Machine-learning estimates, not calculations

According to ML-predicted r2SCAN+rVV10, Ni3P(100) grown on TiN(100) has a work of separation of 2.61 J/m^2.
According to ML-predicted r2SCAN+rVV10, FeNi3(111) grown on TaNi3(001) has a work of separation of 4.79 J/m^2.
At the ML-predicted r2SCAN+rVV10 level, Mo2B(001) grown on cubic La(100) shows a work of separation of 2.95 J/m^2.
According to ML-predicted r2SCAN+rVV10, ThSe(100) grown on BiF3(010) (remark: this method failed a lab check: work of separation) has a work of separation of 1.4 J/m^2.
At the ML-predicted r2SCAN+rVV10 level, β-Co(111) grown on ZrNi3(0001) shows a work of separation of 4.11 J/m^2.
According to ML-predicted r2SCAN+rVV10, BaSnO3(100) grown on rhombohedral CuAlO2(01-12) has a work of separation of 1.95 J/m^2.
At the ML-predicted r2SCAN+rVV10 level, LaZn(110) grown on AgCuS(110) (remark: this method failed a lab check: work of separation) shows a work of separation of 2.2 J/m^2.
At the ML-predicted r2SCAN+rVV10 level, Pnma NiSi(111) on Fm-3m Au(100) shows a work of separation of 2.72 J/m^2.
According to ML-predicted r2SCAN+rVV10, Mg3Sb2(0001) grown on Ge4As2Te7(0001) has a work of separation of 0.37 J/m^2.
According to ML-predicted r2SCAN+rVV10, TaRu(110) grown on ZrRh3(110) has a work of separation of 5.57 J/m^2.
At the ML-predicted r2SCAN+rVV10 level, ZrGe(110) grown on CoGe2(201) shows a work of separation of 2.33 J/m^2.
At the ML-predicted r2SCAN+rVV10 level, Fm-3m NdSb(100) on Fm-3m Ag(110) shows a work of separation of 1.22 J/m^2.
At the ML-predicted r2SCAN+rVV10 level, Mo5Si3(110) grown on BaCl2(100) (remark: this method failed a lab check: work of separation) shows a work of separation of 0.82 J/m^2.
According to ML-predicted r2SCAN+rVV10, P63/mmc V2GaC(0001) on Pm-3m LaMg(100) has a work of separation of 2.74 J/m^2.
According to ML-predicted r2SCAN+rVV10, NbAu2(10-11) grown on Co2Al9(101) has a work of separation of 3.22 J/m^2.
According to ML-predicted r2SCAN+rVV10, AlNbO4(20-1) grown on AgAlTe2(110) has a work of separation of 0.62 J/m^2.
At the ML-predicted r2SCAN+rVV10 level, PdGe(111) grown on HgIn(10-14) shows a work of separation of 1.92 J/m^2.
According to ML-predicted r2SCAN+rVV10, MoP2(111) grown on FeNi(101) has a work of separation of 3.54 J/m^2.
According to ML-predicted r2SCAN+rVV10, I41/amd Sn(100) on Pm-3m LuPd(110) has a work of separation of 2 J/m^2.
According to ML-predicted r2SCAN+rVV10, Fm-3m ZrC(100) on Fm-3m TiN(100) has a work of separation of 1.44 J/m^2.
According to ML-predicted r2SCAN+rVV10, Cu3AsS4(010) grown on t-ZrO2(101) has a work of separation of 0.78 J/m^2.
According to ML-predicted r2SCAN+rVV10, Fm-3m ZrB12(111) on Pnnm InS(010) (remark: this method failed a lab check: work of separation) has a work of separation of 1.92 J/m^2.
At the ML-predicted r2SCAN+rVV10 level, TiSi(001) grown on GdVO4(100) (remark: this method failed a lab check: work of separation) shows a work of separation of 1.41 J/m^2.
According to ML-predicted r2SCAN+rVV10, LaMg3(111) grown on WTe2(001) has a work of separation of 1.16 J/m^2.
At the ML-predicted r2SCAN+rVV10 level, InAs(100) grown on Sr3Ti2O7(001) shows a work of separation of 0.64 J/m^2.
According to ML-predicted r2SCAN+rVV10, A15 W(111) grown on SrMg2Sb2(0001) (remark: this method failed a lab check: work of separation) has a work of separation of 2.61 J/m^2.
According to ML-predicted r2SCAN+rVV10, Fm-3m Al(111) on Pm-3m RuAl(100) has a work of separation of 6.27 J/m^2.
According to ML-predicted r2SCAN+rVV10, PrMg(100) grown on cubic LaAlO3(100) (remark: this method failed a lab check: work of separation) has a work of separation of 2.66 J/m^2.
At the ML-predicted r2SCAN+rVV10 level, Mo5Ge3(100) grown on SiO2(110) [I-42d] (remark: this method failed a lab check: work of separation) shows a work of separation of 1.8 J/m^2.
According to ML-predicted r2SCAN+rVV10, Pm-3m TmIn3(110) on Fm-3m Rb2S(110) (remark: this method failed a lab check: work of separation) has a work of separation of 0.76 J/m^2.
According to ML-predicted r2SCAN+rVV10, Tb(0001) grown on SrMg2N2(10-11) (remark: this method failed a lab check: work of separation) has a work of separation of 1.64 J/m^2.
At the ML-predicted r2SCAN+rVV10 level, polar orthorhombic ZrO2(100) grown on Bi2MgO6(100) shows a work of separation of 1.53 J/m^2.